## Rb3MnH6 [Fm-3m]
ML-DFT (PBEsol) results
bulk modulus: 18.7 GPa

## C<sub>13</sub>H<sub>14</sub>F<sub>2</sub>N<sub>6</sub>O<sub>2</sub> [P-1]
ML-r2SCAN+rVV10 results
formation energy: -0.25 eV/atom

## ML MoSe<sub>2</sub> contacted by Mo(111)
ML-r2SCAN+rVV10 with HSE06 band edges results
remark: this method failed a lab check
electron barrier: 0.74 eV

## HfCd2 [Pna21]
ML-DFT (PBEsol) results
bulk modulus: 94 GPa

## V<sub>4</sub>CoNiN<sub>2</sub>(21-30) slab [P-6m2]
ML-RPBE results
adsorption energy of H by RPBE: -0.70 eV

## CdZnTe<sub>2</sub>(100) [zincblende (110)] with a NaBr(100) overlayer
ML-r2SCAN+rVV10 with HSE06 band edges results
valence offset (film less substrate): -2.12 eV

## Mg–Zr glass (51 at.% Mg and 49 at.% Zr)
ML-DFT (r2SCAN) results
remark: a learned potential made the glass
density: 4.14 g/cm³

## Ba<sub>3</sub>Cu<sub>10</sub>Sb<sub>12</sub> [P3]
ML-PBEsol + SOC results
resistivity at 300 K: 58 μΩ cm

## Sr<sub>0.5</sub>Pb<sub>0.5</sub>HfO<sub>3</sub>/Ba<sub>0.5</sub>Ca<sub>0.5</sub>Hf<sub>0.25</sub>Sn<sub>0.75</sub>O<sub>3</sub> heterojunction, pseudomorphic on CaZr<sub>0.25</sub>Hf<sub>0.75</sub>O<sub>3</sub>(001)
an ML model of a dielectric-dependent hybrid + SOC results
remark: this method failed a lab check
hole barrier from the first layer into the second: 1.56 eV

## BaAu2BiSb [P21/m], (10-1) surface
ML-DFT (r2SCAN) results
adsorption energy of CH3 by r2SCAN: 0.78 eV

## La2ZrO5 [Pnma]
ML-DFT (r2SCAN) results
electronic permittivity: 4.36

## VWF<sub>6</sub> [P2<sub>1</sub>/m]
ML-hybrid DFT (HSE06) results
electronic permittivity: 2.66

## Rb<sub>4</sub>I<sub>3</sub>Br [Cmmm]
ML-hybrid DFT (HSE06) results
estimated band gap: 4.88 eV

## Re<sub>3</sub>Ag<sub>4</sub>Br<sub>12</sub> [Im-3m]
ML-r2SCAN+rVV10 results
estimated band gap: 0.00 eV

## Mg2AuInS4 [I-42m], In migration by the interstitial mechanism, charge: 1, path: the easiest
ML-r2SCAN+rVV10 on a learned potential's paths results
migration barrier: 0.60 eV

## EuCd<sub>2</sub>Sb<sub>2</sub> [P-3m1]
ML-r2SCAN+rVV10 results
plasma frequency: 0.90 eV